Machine-learning estimates for real and hypothetical materials (not first-principles results)

[ML-r²SCAN+rVV10] amorphous Si₀.₄₈Al₀.₃₄Zr₀.₁₈O₁.₈₃ (remark: a learned potential made the glass): Young's modulus (Y) = 90 GPa